Estimated by a model fitted to DFT

According to ML-predicted DFT-HSE06, a pair made of an I dopant on an O site and a Ba dopant on a Hf site in monoclinic hafnium oxide (P2_1/c, No. 14) has a binding energy (positive = bound) for Fermi level at the host's own trapped hole's level of 1.54 eV.
At the estimated DFT-HSE06 level, a pair made of Cu in an interstitial position and a substitutional Sb dopant in silicon shows a binding energy (positive = bound) for neutral defects of 0.25 eV.
According to ML-estimated DFT-HSE06, F on Si's site next to N on C's site in 4H-SiC (P63mc) has a binding energy (positive = bound) for Fermi energy at the conduction band edge of 3.4 eV.